# A fitted model's guesses for possibly hypothetical materials

ML-r2SCAN meta-GGA run on interface between Co2Si and CdSe(000-1) finished: energy per unit interface area = 1.46 J/m²
ML-r2SCAN+rVV10 with HSE06 band edges run on hexagonal Sr(10-10) on top of chalcopyrite MgGeAs2(110) (remark: this method failed a lab check) finished: Schottky barrier height for electrons = 0.52 eV
ML-HSE06 hybrid DFT run on trigonal Al4 Mg1 O8 Zn1(11-20) (space group P3m1), from the bulk band edges finished: ionization potential = 7.50 eV
ML-r2SCAN meta-GGA run on amorphous Si93Zr7 oxynitride with 16% N (remark: a learned potential made the glass) finished: εs = 5.03
ML-r2SCAN+rVV10 run on bilayer AlSe (remark: this method failed a lab check) finished: interfacial work of separation = 0.224 J/m²
ML-r2SCAN+rVV10 run on hexagonal AlN(10-10)/monoclinic Ga2O3(100) (remark: this method failed a lab check) finished: separation work = 1.78 J/m²
ML-r2SCAN meta-GGA run on amorphous SiO2/HfO2 with an oxide layer of 75% Sm and 25% Ti (remark: a learned potential made the glass; this method failed a lab check; the HfO2 is largely crystalline) finished: Vth shift = -0.363 V
ML-r2SCAN+rVV10 run on hexagonal Cu3 Ho4 Sb7 Y1 (space group P6/mmm) finished: shear elastic modulus = 36.0 GPa
ML-r2SCAN+rVV10 with HSE06 band edges run on orthorhombic CoB(210) on top of anti-K2NiF4-type Ca4P2O(001) (remark: this method failed a lab check) finished: Schottky barrier height for electrons = 0.70 eV
ML-r2SCAN meta-GGA run on rhombohedral Ba6 Ga6 In1 Ni1 (space group R3m) finished: resistivity ρ at 300 K = 138 micro-ohm cm
ML-r2SCAN meta-GGA run on orthorhombic Pd13 Zn3(111) (space group Amm2) finished: adsorption energy E_ads of H at the r2SCAN level = -0.68 eV
ML-r2SCAN with HSE06 band edges run on interface between MoPt2Si3 and 4H-SiC(0001) (remark: this method failed a lab check) finished: Schottky barrier height for electrons = 1.67 eV
ML-r2SCAN+rVV10 with HSE06 band edges run on P31c Si3N4(10-10) on F-43m ScPdSb(110) finished: valence-band offset (film minus the substrate) = -2.52 eV
ML-r2SCAN meta-GGA run on LiY(BH4)4 (space group C2221) (remark: without LO-TO splitting) finished: highest optical phonon frequency at Γ = 2607 cm⁻¹
ML-r2SCAN meta-GGA run on monoclinic N2 Sc1 Ti2(201) (space group C2/m) finished: specific surface energy = 1.94 J/m²
ML-r2SCAN+rVV10 run on monoclinic Ac6 S1 Si2 Te3 (space group C2/m) finished: ωp = 2.98 eV